Estimates for ideal, clean interfaces

At the ML-predicted r²SCAN+rVV10 level, the body-centered cubic niobium (110)/pyrite copper disulfide (100) interface shows a work of separation of 4.41 J/m2.
At the ML-predicted r²SCAN+rVV10 level, P63/mmc Na3As(0001) on Cmcm Ca3VN3(010) shows a work of separation of 0.85 J/m2.
According to ML-predicted r²SCAN+rVV10, the hexagonal Ti2AlC (0001)/rhombohedral boron subarsenide (01-12) interface (remark: this method failed a lab check: work of separation) has a work of separation of 4.99 J/m2.
At the ML-predicted r²SCAN+rVV10 level, the cubic LuRh2 (110)/hexagonal Ta2GaC (0001) interface shows a work of separation of 5.02 J/m2.
According to ML-predicted r²SCAN+rVV10, the α-Ta (110)/rhombohedral nickel(II) sulfide (02-21) interface has a work of separation of 4.3 J/m2.
According to ML-predicted r²SCAN+rVV10, the NaCl-type terbium monotelluride (100)/B2 PrCd (100) interface has a work of separation of 1.43 J/m2.
At the ML-predicted r²SCAN+rVV10 level, the tetragonal copper zinc germanium selenide (001)/tetragonal zinc gallium selenide (100) interface shows a work of separation of 0.32 J/m2.
According to ML-predicted r²SCAN+rVV10, the L12 trinickel silicide (110)/cubic iron (100) interface has a work of separation of 4.47 J/m2.
At the ML-predicted r²SCAN+rVV10 level, the cubic titanium carbide (100)/tetragonal iron platinum (001) interface shows a work of separation of 3.66 J/m2.
According to ML-predicted r²SCAN+rVV10, the hexagonal molybdenum phosphide (0001)/orthorhombic strontium bismuth tantalate (110) interface (remark: this method failed a lab check: work of separation) has a work of separation of 1.87 J/m2.
According to ML-predicted r²SCAN+rVV10, the bcc chromium (111)/tetragonal copper(I) sulfide (100) interface (remark: this method failed a lab check: work of separation) has a work of separation of 2.47 J/m2.
According to ML-predicted r²SCAN+rVV10, P6/mmm MgB2(10-11) on P63/mmc Li3As(10-10) (remark: this method failed a lab check: work of separation) has a work of separation of 1.15 J/m2.